# Surrogate-model predictions for possibly hypothetical materials (not calculations)

[ML-r²SCAN] Mg2CrNi5B2(100) slab in P4/mbm: E_ads of CO (r2SCAN) = -2.14 eV
[ML-r2SCANh] Li7NbO6 in R3: high-frequency dielectric constant = 3.23
[ML-r2SCAN+rVV10] AgPS3 in R-3: enthalpy of formation = -0.19 eV/atom
[ML-r²SCAN] NbAsO4(001) slab in P-1: surface energy γ = 0.24 J m⁻²
[ML-r2SCAN and r2SCAN+rVV10] Sr3OS2 in P-3m1: high-frequency dielectric constant = 4.11
[ML-r²SCAN] Ir/ZnO(0001) Schottky contact: interfacial energy = 2.38 J m⁻²
[ML-r2SCAN+rVV10] Ti-terminated Ti3SiC2(0001) (312 MAX type)/Rh(111) interface (remark: this method failed a lab check): work of separation = 6.13 J m⁻²
[ML-r2SCAN+rVV10 with HSE06 band edges] monoclinic Te2O5(001)/cubic CeO2(111): valence band discontinuity ΔEv (positive if higher in Te2O5) = -0.32 eV
[ML-r2SCAN+rVV10] La2YCBi in P4/mmm: bulk elastic modulus = 72 GPa
[ML-r2SCAN+rVV10] Cs2ScSe3 in Cmcm: Drude plasma energy ħΩ_p = 1.88 eV
[ML-r2SCAN with HSE06 band edges] ReB2/β-Ga2O3(010) Schottky contact (remark: this method failed a lab check): n-type Schottky barrier = 0.21 eV
[ML-r²SCAN] V2MnRu3 in Pbam: Drude plasma energy ħΩ_p = 3.39 eV
[ML-r²SCAN] Mg3In6Ga3Cu2Rh4 in P4mm: shear elastic modulus = 38.3 GPa
[ML-r2SCAN+rVV10 with HSE06 band edges] tetragonal Mg2NF(101)/cubic Na2Se(111): valence band discontinuity ΔEv (positive if higher in Mg2NF) = 0.48 eV
[ML-r2SCAN0] CsNa2Cd2F7 in P321: predicted band gap = 6.95 eV
[ML-r2SCAN+rVV10] magnesium phosphide(11-20) slab in R-3: surface energy γ = 0.91 J m⁻²